Estimated by a model fitted to DFT

InGaAs2 [P-4m2], Si on interstitial sites in the -2 charge state, ordered zinc-blende | ML-predicted r2SCAN | long-range migration barrier: 0.79 eV
Hf0.5Zr0.5O2 in hafnia's polar orthorhombic form, with Hf and Zr in alternate (001) planes, interstitial Fe atom [+3] | ML-r2SCAN | hopping barrier for long-range diffusion: 2.51 eV
La2O3 [P-3m1], interstitial chlorine diffusion, hexagonal, charge +3 | ML-r2SCAN | migration enthalpy: 1.56 eV
MoS2, -1 state of diffusing Sb interstitials, bulk 2H | ML-estimated HSE06 | migration barrier: 0.93 eV
ZnS [F-43m], Sn substituting Zn and migrating via a Zn vacancy carrying total charge -2, zinc-blende | surrogate r2SCAN | rate-limiting migration barrier: 1.55 eV
C, Br in interstitial configuration with charge 0, diamond-cubic | estimated HSE06 | long-range migration barrier: 5.15 eV
rock-salt TaC, Pt substituting Ta and migrating via a Ta vacancy | ML-predicted r2SCAN | migration enthalpy: 4.89 eV
GaSb [F-43m], P on interstitial sites in charge state +1, zinc-blende | estimated HSE06 | migration barrier: 0.58 eV